monoclinic francium sodium fluoride Fr2NaF3 (C2/m) by ML-HSE06 -> estimated band gap 6.6 eV